Estimated by a model fitted to DFT

L12 ScRh₃(100) on a TaN(101̄0) [P6̄2m] substrate / ML-r2SCAN+rVV10 / work of separation: 4.5 J/m²
P4/nmm HfSiS(001) on C2/m Hf2Te(100) / ML-r2SCAN+rVV10 / work of separation: 1.18 J/m²
bcc W(100) on a cubic Hg₃S₂Cl₂(100) substrate / ML-r2SCAN+rVV10 (remark: this method failed a lab check: work of separation) / work of separation: 3.43 J/m²
monoclinic As₂Te₃(001) on a triclinic In₄Sn₃O₁₂(100) substrate / ML-r2SCAN+rVV10 / work of separation: 0.73 J/m²
C15 LuIr₂(100) on a trigonal BaSb₂O₆(101̄2) substrate / ML-r2SCAN+rVV10 (remark: this method failed a lab check: work of separation) / work of separation: 3.07 J/m²
cubic Pd₃Sn(100) on a trigonal Ni₂In₃(011̄1) substrate / ML-r2SCAN+rVV10 / work of separation: 2.93 J/m²
rhombohedral Ni₃Se₂(101̄1) on a tetragonal SnO(001) substrate / ML-r2SCAN+rVV10 (remark: this method failed a lab check: work of separation) / work of separation: 0.57 J/m²
P4/nmm LaCuOSe(100) on Fm-3m PbSe(110) / ML-r2SCAN+rVV10 / work of separation: 0.74 J/m²
hexagonal Zr(0001) on a tetragonal TaTe₄(110) substrate / ML-r2SCAN+rVV10 / work of separation: 2.4 J/m²
Pnnm PtGe2(110) on Fm-3m MgO(100) / ML-r2SCAN+rVV10 (remark: this method failed a lab check: work of separation) / work of separation: 0.46 J/m²
orthorhombic Co₂Si(001) on a rock-salt LiI(100) substrate / ML-r2SCAN+rVV10 (remark: this method failed a lab check: work of separation) / work of separation: 0.62 J/m²
fcc Co(110) on an orthorhombic BaPd(010) substrate / ML-r2SCAN+rVV10 / work of separation: 1.7 J/m²